Calculated results with some random noise added

β-silicon nitride [P6_3/m, #176], pair made of Mg incorporated on the Si sublattice and antisite Si on the N sublattice (Mg_Si–Si_N) / approximate HSE / (2-/3-) charge transition level above the VBM: 4.03 eV
cubic boron arsenide [F-43m, #216], pair made of an As vacancy and an interstitial H atom (V_As–H_i) / approximate HSE (remark: v_As–H_i(0) can rearrange into a lower defect; v_As–H_i can rearrange into a lower defect; v_As(0) can rearrange into a lower defect) / binding energy Eb (energy released on pairing) for Fermi level in the middle of the gap: 3.79 eV
cubic gallium(III) arsenide, pair made of antisite Ga on the As sublattice and N incorporated on the As sublattice (Ga_As–N_As) / approximate HSE / acceptor ionization energy (0/-): -0.18 eV
4H-silicon carbide [P6_3mc, #186], pair made of Al incorporated on the Si sublattice and Ti incorporated on the Si sublattice (Al_Si–Ti_Si) / approximate HSE (remark: a level of Al_Si(0) may be missing) / binding energy Eb (energy released on pairing) for neutral defects: 0.3 eV
zinc-blende indium(III) phosphide [F-43m, #216], pair made of O incorporated on the P sublattice and a P vacancy (O_P–V_P) / approximate HSE (remark: the host may rearrange around O_P–v_P(0)) / binding energy Eb (energy released on pairing) for O_P[+] + V_P[-] → (O_P-V_P)[0]: 0.85 eV
diamond cubic silicon, pair made of a substitutional Au atom and an interstitial F atom (Au_Si–F_i) / approximate HSE / binding energy Eb (energy released on pairing) for Au_Si[-] + F_i[+] → (Au_Si-F_i)[0]: 0.59 eV
tungstenite (tungsten disulphide) [P6_3/mmc, #194], pair made of Re incorporated on the W sublattice and an interstitial H atom (Re_W–H_i) / approximate HSE (remark: the donor level of Re_W is probably too deep) / binding energy Eb (energy released on pairing) for Fermi level at the conduction band minimum: 0.84 eV
zinc-blende GaP [F-43m], O on P's site next to O on P's site / approximate HSE / binding energy Eb (energy released on pairing) for O_P[-] + O_P[-] → (O_P-O_P)[2-]: 0.1 eV
anatase titania [I4_1/amd, #141], migration of the Cu interstitial, 1+ charge state / approximate r²SCAN / migration barrier in all three dimensions: 0.84 eV
MgO [Fm-3m], Cd migration by the vacancy mechanism, rock-salt, on Mg's site, paired with a vacancy of Mg, charge -2 / approximate r²SCAN / migration barrier in all three dimensions: 2.68 eV
fluorite-type calcium fluoride [Fm-3m, #225], migration of the Mo interstitial, 2+ charge state / approximate r²SCAN (remark: r2SCAN's barrier changed by -0.50 eV from the smaller supercell to the larger, so it may not be converged in the cell's size; The program warned of excitonic_instability at the lowest form or on the highest hop, so an electronic state may not be the lowest; At the highest saddle the closed shell isn't the lowest electronic state; If the spin changes on the way, to 2 unpaired electrons, the barrier in r2SCAN in the smaller cell could be as low as 3.77 eV; If the spin changes on the way, to 4 unpaired electrons, the barrier in r2SCAN could be as low as 2.74 eV; If the spin changes on the way, to 4 unpaired electrons, the barrier in HSE06 could be as low as 2.74 eV) / migration barrier in all three dimensions: 3.24 eV
GeO2 [P42/mnm], Nb migration by the vacancy mechanism, rutile, on Ge's site, paired with a vacancy of Ge, charge -3 / approximate r²SCAN / migration barrier along [0 0 1]: 4.45 eV
HZO [Pc, #7], pair made of Y incorporated on the Zr sublattice and an O vacancy (Y_Zr–V_O), atomically ordered alloy / approximate HSE / binding energy Eb (energy released on pairing) for Y_Zr[-] + V_O[0] → (Y_Zr-V_O)[-]: 0.04 eV
monoclinic gallium(III) oxide, pair made of C incorporated on the O sublattice and Li incorporated on the Ga sublattice (C_O–Li_Ga) / approximate HSE (remark: C_O–Li_Ga(-1) has rearranged away from the named sites) / (2+/-) charge transition level above the VBM: 3.69 eV
monoclinic HfO2 [P21/c], Sc on Hf's site next to Sc on Hf's site / approximate HSE / binding energy Eb (energy released on pairing) for neutral defects: 1.01 eV
alpha-quartz silicon dioxide [P3_221, #154], pair made of Ga incorporated on the Si sublattice and an interstitial Na atom (Ga_Si–Na_i) / approximate HSE / binding energy Eb (energy released on pairing) for Ga_Si[-] + Na_i[+] → (Ga_Si-Na_i)[0]: 1 eV
wurtzite GaN [P63mc], Mn on Ga's site next to O on N's site / approximate HSE / binding energy Eb (energy released on pairing) for Mn_Ga[-] + O_N[+] → (Mn_Ga-O_N)[0]: 0.79 eV
rhombohedral LAO [R-3c, #167], pair made of Mg incorporated on the Al sublattice and Mg incorporated on the Al sublattice (Mg_Al–Mg_Al) / approximate HSE (remark: the host may rearrange around Mg_Al–Mg_Al(+1)) / binding energy Eb (energy released on pairing) for Mg_Al[0] + Mg_Al[+] → (Mg_Al-Mg_Al)[+]: 0.33 eV
zinc-blende ZnTe, pair made of Al incorporated on the Zn sublattice and Al incorporated on the Zn sublattice (Al_Zn–Al_Zn) / approximate HSE / (2+/0) charge transition level above the VBM: 1.63 eV
alpha-aluminum oxide, pair made of C incorporated on the Al sublattice and a native O interstitial (C_Al–O_i) / approximate HSE (remark: the host may rearrange around C_Al–O_i(+3)) / (3+/2+) charge transition level above the VBM: 0.98 eV
HfSiO4 [I41/amd], Ru migration by the interstitial mechanism, zircon-type, charge +2 / approximate HSE (remark: At the highest saddle the closed shell isn't the lowest electronic state; If the spin changes on the way, to 2 unpaired electrons, the barrier in r2SCAN could be as low as 1.84 eV; If the spin changes on the way, to 2 unpaired electrons, the barrier in HSE06 could be as low as 1.96 eV) / migration barrier along [0 0 1]: 2.38 eV
wurtzite zinc(II) oxide, pair made of Ag incorporated on the Zn sublattice and N incorporated on the O sublattice (Ag_Zn–N_O) / approximate HSE / binding energy Eb (energy released on pairing) for Ag_Zn[0] + N_O[0] → (Ag_Zn-N_O)[0]: 1.24 eV
diamond-cubic germanium [Fd-3m, #227], migration of the Ag interstitial, 1+ charge state / approximate r²SCAN / migration barrier in all three dimensions: 0.29 eV
BN [F-43m], Sb migration by the interstitial mechanism, zinc-blende, charge +3 / approximate r²SCAN (remark: r2SCAN's barrier changed by -0.38 eV from the smaller supercell to the larger, so it may not be converged in the cell's size) / migration barrier in all three dimensions: 5.81 eV